Learned estimates of DFT results for possibly hypothetical materials (not calculations):

Task: estimate the ML-DFT (r2SCAN) result for Ta6In11Ru2 (space group P213).
Answer: formation energy 0.01 eV atom⁻¹

Q: What does ML-r2SCAN+U give for HO10P4 (space group No. 39)?
A: The formation energy is -2.10 eV atom⁻¹.

Q: What does ML-DFT (r2SCAN) give for Al3NiY2 (space group No. 166)?
A: The formation energy is -0.55 eV atom⁻¹.

Task: estimate the ML-r2SCAN+rVV10 result for Cr2OS2Se2Si (space group No. 67).
Answer: formation energy -1.10 eV atom⁻¹

Q: What does ML-DFT (r2SCAN) give for Cs2F5Rh (space group No. 15)?
A: The formation energy is -2.51 eV atom⁻¹.

Task: estimate the ML-DFT (r2SCAN) result for Mn3S14SnTi3Zn3 (space group No. 87).
Answer: formation energy -1.10 eV atom⁻¹

Q: What does ML-r2SCAN+rVV10 give for Rb2BaSe2 (space group P21/c)?
A: The formation energy is -1.62 eV atom⁻¹.

Q: What does ML-DFT (r2SCAN) give for Ba4La3Cl3F26 (space group R-3)?
A: The formation energy is -3.20 eV atom⁻¹.